# Neural-network predictions for materials that may not exist

Li2S2 (lithium sulfide) (P63/mmc), Li_i migration, ion charge: 1, path: the easiest
functional: ML-HSE06 on a learned potential's paths
activation energy for migration: 0.2 eV

Ga3ScN4 (gallium scandium nitride) (Cm), vacancy-mediated N self-diffusion, ion charge: -3, path: the easiest
functional: ML-r2SCAN on a learned potential's paths
activation energy for migration: 1.7 eV